tetragonal Cu3Ag2 [P4/m, no. 83]; ML-DFT (r2SCAN); cohesive energy (E_coh): 3.4 eV atom⁻¹
triclinic Lu3La2Rb5O10 [P-1, no. 2]; ML-DD-r2SCANH with spin-orbit coupling; energy by which the lowest direct gap exceeds the band gap with the DD-r2SCANH functional: 0.02 eV